## monoclinic MgWO4(010) with a B2 ErMg(111) overlayer
ML-r2SCAN+rVV10 with HSE06 band edges results
remark: this method failed a lab check; 4f levels left out
n-type SBH: 0.34 eV

## rhombohedral TiNb3O6(10-11) with a D03 Fe3Al(110) overlayer
ML-r2SCAN+rVV10 with HSE06 band edges results
remark: this method failed a lab check
n-type SBH: 0.53 eV

## tetragonal SrS2(100) with a tetragonal Mo3B2(100) overlayer
ML-r2SCAN+rVV10 with HSE06 band edges results
remark: this method failed a lab check
n-type SBH: 1.50 eV

## P63/mmc Re(0001) on C2/c ZrMo2O8(001)
ML-r2SCAN+rVV10 with HSE06 band edges results
remark: this method failed a lab check
n-type SBH: 0.53 eV